According to ML-r²SCAN, Cu3Al7O12 (space group P-31m) has a bulk-to-shear modulus ratio of 2.11.
At the ML-r²SCAN level, ordered SrTa<sub>0.5</sub>Nb<sub>0.5</sub>VO<sub>6</sub> (space group P4nc, no. 104) shows a bulk-to-shear modulus ratio of 2.06.